Output of a DFT surrogate for real and hypothetical materials

* amorphous GaTiOxNy (Ga:Ti = 91:9, O:N = 88:12): ML-r²SCAN (remark: a learned potential made the glass) predicted gap with tail states 2.71 eV
* amorphous SiLaMgOxNy (Si:La:Mg = 36:36:28, O:N = 74:26): ML-r²SCAN (remark: a learned potential made the glass) predicted gap with tail states 3.01 eV
* amorphous Sb15Se16Te69: ML-HSE (remark: a learned potential made the glass) predicted gap without tail states 1.14 eV
* amorphous Ge0.21Si0.06Se0.73: ML-r²SCAN+D3 (remark: a learned potential made the glass) predicted gap without tail states 1.82 eV
* amorphous Ga0.06Si0.04As0.53Te0.1Se0.27: ML-HSE (remark: a learned potential made the glass) predicted gap without tail states 1.78 eV
* amorphous Ga0.23Ge0.06Se0.71: ML-HSE (remark: a learned potential made the glass) predicted gap without tail states 2.01 eV
* amorphous Ge81Y19 oxynitride with 12% N: ML-HSE (remark: a learned potential made the glass) predicted gap with tail states 4.02 eV
* amorphous Al67Y20La13 oxide: ML-r²SCAN (remark: a learned potential made the glass) predicted gap with tail states 4.18 eV
* amorphous Al76La18Si6 oxide: ML-r²SCAN (remark: a learned potential made the glass) predicted gap with tail states 4.18 eV
* amorphous SiTaScOxNy (Si:Ta:Sc = 49:41:10, O:N = 65:35): ML-HSE (remark: a learned potential made the glass) predicted gap with tail states 3.45 eV
* amorphous SiScOxNy (Si:Sc = 94:6, O:N = 88:12): ML-HSE (remark: a learned potential made the glass) predicted gap with tail states 4.91 eV
* amorphous La43As39Sr18 oxide: ML-HSE (remark: a learned potential made the glass) predicted gap with tail states 4.95 eV
* amorphous GeTaYOxNy (Ge:Ta:Y = 53:23:24, O:N = 60:40): ML-HSE (remark: a learned potential made the glass) predicted gap with tail states 3.57 eV
* amorphous Ge0.24As0.19Te0.45Se0.12: ML-HSE (remark: a learned potential made the glass) predicted gap without tail states 1.43 eV
* amorphous Si0.55Sr0.33La0.12O1.61: ML-HSE (remark: a learned potential made the glass) predicted gap with tail states 5.53 eV
* amorphous Ge0.15Si0.26S0.59: ML-r²SCAN+D3 (remark: a learned potential made the glass) predicted gap without tail states 2.43 eV
* amorphous Si0.13As0.08Sb0.12Te0.49Se0.18: ML-HSE (remark: a learned potential made the glass) predicted gap without tail states 1.63 eV
* amorphous Ta0.55Ge0.29Sc0.16O2.195: ML-HSE (remark: a learned potential made the glass) predicted gap with tail states 4.81 eV
* amorphous Ga0.62Ti0.31Mg0.07O1.62: ML-r²SCAN (remark: a learned potential made the glass) predicted gap with tail states 3.20 eV
* amorphous Ge0.3Si0.17Se0.25S0.28: ML-HSE (remark: a learned potential made the glass) predicted gap without tail states 2.26 eV
* amorphous Ta0.53Si0.42Al0.05O2.24: ML-r²SCAN (remark: a learned potential made the glass) predicted gap with tail states 3.85 eV
* amorphous Ge0.26Si0.31As0.2Te0.23: ML-HSE (remark: a learned potential made the glass) predicted gap without tail states 1.53 eV
* amorphous Ga0.09Sb0.19S0.72: ML-r²SCAN+D3 (remark: a learned potential made the glass) predicted gap without tail states 1.39 eV
* amorphous TaSiLaAlOxNy (Ta:Si:La:Al = 37:36:17:10, O:N = 77:23): ML-r²SCAN (remark: a learned potential made the glass) predicted gap with tail states 2.90 eV